Surrogate-model predictions

According to ML-predicted r²SCAN, Ge interstitial migration in zinc-blende ZnS (neutral charge state) has a migration barrier of 0.73 eV.

According to ML-HSE, the F_{i}–La_{Zn} center in zinc-blende ZnSe has an E_bind (positive = bound) for neutral defects of 2.9 eV.

According to ML-predicted HSE, the Ni_{i}–Zr_{Hf} center in monoclinic hafnium(IV) oxide has an E_bind (positive = bound) for (Zr_{Hf}–Ni_{i})^2- formed from Zr_{Hf}^0 + Ni_{i}^2- of 0.34 eV.

According to surrogate HSE, interstitial Co next to interstitial H in 4H-SiC in P63mc has an E_bind (positive = bound) for (Co_{i}–H_{i})^2+ formed from Co_{i}^+ + H_{i}^+ of 0.15 eV.

According to ML-predicted HSE, the W_{Zr}–Ti_{Zr} center in monoclinic zirconium(IV) oxide in P21/c (remark: shallow levels aren't counted) has a donor ionization energy (+/0) of 1.73 eV.

According to estimated r²SCAN, C interstitial migration in α-quartz germanium(IV) oxide (2+ charge state) has a migration barrier of 1.35 eV.

According to estimated HSE, the Zr_{Mo}–Al_{Mo} center in 2H-moly disulfide in P63/mmc (remark: shallow levels aren't counted) has a (3−/4−) CTL above the VBM of 1.28 eV.

According to ML-estimated HSE, the Si_{Sc}–Li_{Sc} center in cubic scandium sesquioxide in Ia-3 has an E_bind (positive = bound) for (Li_{Sc}–Si_{Sc})^3- formed from Li_{Sc}^2- + Si_{Sc}^- of -0.01 eV.

At the ML-HSE level, the Li_{Al}–K_{Al} center in alpha-aluminum(III) oxide in R-3c shows an E_bind (positive = bound) for (K_{Al}–Li_{Al})^4- formed from K_{Al}^2- + Li_{Al}^2- of -1.34 eV.

At the estimated HSE level, the H_{i}–Sc_{Ga} center in 3C-gallium monophosphide shows an E_bind (positive = bound) for EF = Ev + Eg/2 of 0.35 eV.

At the estimated HSE level, the Va_{Al}–Cd_{Al} center in wurtzite aluminium nitride in P63mc (remark: shallow levels aren't counted) shows a (2−/3−) CTL above the VBM of 2.85 eV.

At the surrogate HSE level, the Sr_{Si}–Se_{Si} center in c-elemental silicon shows an E_bind (positive = bound) for n-type limit, EF = Ec of 1.94 eV.